Estimates, from a fitted model

# ML-estimated shear modulus [GPa]; ML-estimated atomic volume [Å^3]; ML-estimated Debye temperature [K]
cubic AlRh$_{0.04}$Ir$_{0.96}$ (Pm-3m, #221) 120 13.39 420
SmAs4HO12 34 12.75 380
Fm-3m FeCoRh 67 12.77 360
MgSi$_2$C$_2$ 120 11.31 830
Ce$_{0.0762}$Y$_{0.0008}$Fe$_{0.4077}$Ga$_{0.5154}$ 60 14.87 350
SbNbS$_2$O$_8$ 24 14.15 320
SnCu(SiO3)2 48 12.26 480
Fe2PC 110 9.94 590
Mn$_{0.74}$Sn$_{0.26}$Ni$_3$ 78 11.95 390
Al$_6$Sb 30 20.0 350
Ag$_{0.66}$Sn$_{0.34}$ 21 19.45 190
Zr$_6$AlSiC$_4$ 120 15.22 570
Fe2CoAl 90 11.77 470
CrCoIr 150 12.44 460
GeMo 110 15.20 480
R-3c Cd0.98Mg0.002Zn0.008Ca0.01CO3 34 11.42 390
Hf$_3$GeSi$_2$ 90 17.31 390
Fe$_2$SiHg$_3$Se$_7$ 17 24.5 170
Ba2CS 15 29.9 180
TiSiO$_4$ 90 10.76 730
Cu$_2$SiO$_4$ 54 10.56 480
Im-3 Ba0.42Ni4Sb11.38Sn0.62 43 23.0 260
Zn$_2$SiS$_{3.2}$Se$_{0.8}$ 28 21.0 320
Eu8ZnGe5 26 28.6 210
Ta$_2$GeSi 100 15.77 350
NbFeNi 90 13.29 420
WSe2.4S0.6 19 22.9 180
Mn0.976Fe0.011Ca0.003Co0.001CO3 47 10.29 520
MgSb$_2$F$_{12}$ 20 13.62 290
SnCl$_4$ 4.6 31.7 130
SmPPt 52 19.36 270
Be$_2$SnO$_4$ 100 9.38 670